Machine-learning estimates, not calculations

At the ML-estimated r2SCAN level, F migration by the interstitial mechanism in TaC [Fm-3m] (rock-salt) shows a migration barrier of 1.27 eV. According to ML-r2SCAN, N atom at an interstitial site [+3] in monoclinic HfO2 has an energy barrier for diffusion (excluding formation) of 1.88 eV. At the ML-r2SCAN level, interstitial Cu atoms carrying total charge +2 in YF3 [Pnma] (orthorhombic) shows an energy barrier for diffusion (excluding formation) of 1.65 eV. At the ML-estimated r2SCAN level, Lu substituting La and migrating via a La vacancy, q = -3 in hexagonal La2O3 shows a migration energy of 1.89 eV. At the estimated HSE06 level, vacancy-mediated Y diffusion in ZnO [P63mc] (wurtzite, on Zn's site, paired with a vacancy of Zn, charge -1) shows a kinetic barrier to long-range diffusion of 1.35 eV. According to ML-estimated HSE06, Mo atom at an interstitial site with charge 0 in α-Al2O3 has a migration barrier of 2.64 eV. According to surrogate r2SCAN, diffusing Ti interstitials [+2] in YOF (rhombohedral) has a migration barrier of 1.8 eV. At the estimated r2SCAN level, Sb in interstitial configuration [+3] in diamond shows a migration barrier of 5.42 eV. According to ML-estimated r2SCAN, interstitial Ta diffusion in SiC [P63mc] (4H, charge +3) has a kinetic barrier to long-range diffusion of 2.05 eV. According to estimated r2SCAN, Sn(Zn) diffusing via V(Zn) in the -2 charge state in zinc-blende ZnTe has a hopping barrier for long-range diffusion of 1.5 eV. At the ML-estimated r2SCAN level, La_i in the +3 charge state in GaSb (zinc-blende) shows a migration energy of 1.28 eV. According to estimated r2SCAN, the -2 state of vacancy-assisted C on O sites (with V_O) in Ga2O3 [C2/m] (β-phase) has a migration barrier of 3.57 eV. According to ML-predicted HSE06, the +3 state of F on O moving with a neighbouring V_O in BeO (wurtzite) has a migration energy of 2.78 eV. At the ML-predicted r2SCAN level, vacancy-assisted Sb on Si sites (with V_Si) in CoSi2 [Fm-3m] (fluorite-type) shows a migration barrier of 2.04 eV. At the ML-r2SCAN level, the Cl_N–V_N complex carrying total charge +3 in cubic BN shows a migration barrier of 6.62 eV. According to ML-HSE06, interstitial Pd atoms, q = +2 in zinc-blende BAs has an energy barrier for diffusion (excluding formation) of 1.48 eV. According to ML-estimated r2SCAN, Se atom at an interstitial site in the +2 charge state in orthorhombic Si2N2O has a kinetic barrier to long-range diffusion of 0.83 eV. According to estimated r2SCAN, mobile interstitial Co, q = -1 in SiGe (ordered zinc-blende) has a long-range migration barrier of 0.52 eV. At the ML-r2SCAN level, mobile interstitial Ta [+1] in ZnS (zinc-blende) shows a migration barrier of 1.2 eV. According to ML-estimated r2SCAN, vacancy-assisted O on Ti sites (with V_Ti) in hcp Ti has a diffusion barrier of 1.22 eV. According to ML-estimated r2SCAN, Li_Ag + V_Ag complex in Ag [Fm-3m] (fcc) has a kinetic barrier to long-range diffusion of 0.4 eV. According to ML-estimated r2SCAN, interstitial Se atoms with charge -2 in MgO [Fm-3m] (rock-salt) has an activation energy for migration of 1.99 eV. According to surrogate HSE06, Ti-site Ta with an adjacent Ti vacancy in charge state -3 in TiO2 [P42/mnm] (rutile) has an activation energy for migration of 2.46 eV. According to estimated r2SCAN, Co_N bound to a nearest-neighbour N vacancy in rock-salt TiN has a diffusion barrier of 3.43 eV.